Neural-network predictions for materials that may not exist

ML-r2SCAN+rVV10 gives the chromium niobium oxide CrNbO<sub>4</sub> (P-6m2, hexagonal) a plasma frequency of 0.9 eV. ML-r2SCAN gives the tantalum carbide Ta<sub>2</sub>C (P-31m, trigonal) a plasma frequency of 3.4 eV. ML-r2SCAN gives the yttrium platinum antimonide Y<sub>3</sub>PtSb<sub>3</sub> (C2/c, monoclinic) a plasma frequency of 1.6 eV. ML-r2SCAN gives intermetallic CoCu<sub>7</sub>Al<sub>6</sub> (R-3m, rhombohedral) a plasma frequency of 5.3 eV.